Output of a DFT surrogate for possibly hypothetical materials.

Compound, Symmetry, Theory, Workfunction [eV]
orthorhombic AlZr4C2(023) surface, #63, ML-DFT-r2SCAN, 3.46